Surrogate-model predictions

According to estimated HSE06, an In_C-Ti_Si pair in 4H-silicon carbide has an Eb for neutral pair from neutral constituents (energy cost of separating the pair) of 0.77 eV.

According to ML-estimated HSE06, a B_Sc-I_O pair in cubic scandia has an Eb for B_Sc× + I_O• ⇌ (B_Sc-I_O)• (energy cost of separating the pair) of 1.83 eV.

At the ML-HSE06 level, a Na_Zr-Hᵢ pair in m-zirconium dioxide shows an Eb for Na_Zr′′′ + Hᵢ′ ⇌ (Na_Zr-Hᵢ)′′′′ (energy cost of separating the pair) of -0.26 eV.

According to ML-HSE06, a Sb_Si-Crᵢ pair in zinc blende Si₀.₅Ge₀.₅ (F4̄3m) (ordered alloy structure) has an Eb for Sb_Si• + Crᵢ× + e⁻ ⇌ (Sb_Si-Crᵢ)× (energy cost of separating the pair) of 0.22 eV.

At the estimated HSE06 level, Fe on Al's site next to a vacancy of Al in wurtzite AlN (P63mc) shows an Eb for Fe_Al× + V_Al′′′ ⇌ (Fe_Al-V_Al)′′′ (energy cost of separating the pair) of 0.36 eV.

At the ML-estimated HSE06 level, a Sc_Ce-Sr_Ce pair in ceria (cerium dioxide) shows an Eb for Sc_Ce′ + Sr_Ce× ⇌ (Sc_Ce-Sr_Ce)′ (energy cost of separating the pair) of 0.95 eV.

At the ML-HSE06 level, Cl on Se's site next to La on W's site in 2H-WSe2 (P63/mmc) shows an Eb for Cl_Se• + La_W′ ⇌ (Cl_Se-La_W)× (energy cost of separating the pair) of 1.16 eV.

At the estimated HSE06 level, a Se_S-Mnᵢ pair in 2H-molybdenum disulphide (P6₃/mmc) shows an Eb for Fermi level in the middle of the gap (energy cost of separating the pair) of -0.06 eV.